Calculated results with some random noise added

According to approximate HSE06, substitutional gallium on the silicon sublattice paired with silicon replacing a carbon atom in 4H-SiC (remark: Ga_Si–Si_C can rearrange into a lower defect) has a 0/-1 thermodynamic level below the CBM of 1.35 eV. At the approximate HSE06 level, a nearest-neighbor pair of C at a Si site and an Al atom occupying a Si site in α-quartz SiO2 shows a +1/0 transition level relative to the CBM (downward) of 7.29 eV. At the approximate HSE06 level, C on O's site next to Sr on Hf's site in polar orthorhombic HfO2 (remark: C_O–Sr_Hf(+5) has rearranged away from the named sites; C_O–Sr_Hf(+5) may not be converged; C_O–Sr_Hf(+4) has rearranged away from the named sites; C_O–Sr_Hf(+4) may not be converged) shows a ε(+5/+4) measured down from the conduction band edge of 5.57 eV.